According to ML-r2SCAN, Pa3Pt (#62) has a plasma frequency of 2.20 eV.

At the ML-r2SCAN level, ScZr4Pd5 (#123) shows a plasma frequency of 5.17 eV.